Values estimated by a neural network for real and hypothetical materials (not simulated directly)

## C8H12Bi2MnO4Se (#26)
ML-r²SCAN+rVV10 results
universal anisotropy index A^U: 1.46

## Sc3Al2Sn (#65)
ML-r2SCAN meta-GGA results
universal anisotropy index A^U: 6.2

## ScLaCo2 (Fm-3m)
ML-r2SCAN meta-GGA results
universal anisotropy index A^U: 0.147

## MgAg5 (C2/m)
ML-r2SCAN meta-GGA results
universal anisotropy index A^U: 2.01